Estimates from a network trained on simulations for possibly hypothetical materials:

ML-r2SCAN+rVV10 with HSE06 band edges gives P6/mmm YB2(11-20) on P63/mmc BN(0001) (remark: this method failed a lab check) an n-type Schottky barrier height of 1.5 eV. ML-r2SCAN+rVV10 gives amorphous Sn66Zn19Fe15 oxide (remark: a learned potential made the glass) a gravimetric density of 6.3 g/cm^3. ML-r2SCAN and r2SCAN+rVV10 predicts that C24H20GeRb [I-42m, tetragonal] has a high-frequency relative permittivity of 2.8. ML-r2SCAN meta-GGA gives YSn5Si5O24P [C222, orthorhombic] a hole effective mass of 5 m_0. ML-HSE06 hybrid DFT predicts that YSi7AgSe14O2 [P-1, triclinic] has a static εr of 7. ML-r2SCAN meta-GGA gives KZnGd3O6 [P-1] a conduction-band effective mass of 0.7 m_0. ML-r2SCAN+rVV10 with HSE06 band edges gives Fm-3m SrS(100) on Cmc21 BaZnF4(110) a valence band offset ΔEv (positive if lower in BaZnF4) of 3.4 eV. ML-r2SCAN+U predicts that MgCo2La2O6 [R3, rhombohedral] has a hole effective mass of 4 m_0.